Machine-learning estimates, not calculations

cubic BaNbO₃(110) grown on hexagonal NbSi₂(0001) | estimated r2SCAN+rVV10 | work of separation 1.62 J/m²